compound	space group	functional	permittivity at 633 nm (ε1)
Er$_{2}$AlSn$_{6}$	Amm2	ML-DFT-r2SCAN	-7.2
CoMoMn$_{2}$As$_{4}$	P$\bar{6}$m2	ML-DFT-r2SCAN	4.6
Sr3Zn2	C2/c	ML-DFT-r2SCAN	-9.4
InV	Cmmm	ML-DFT-r2SCAN	10.9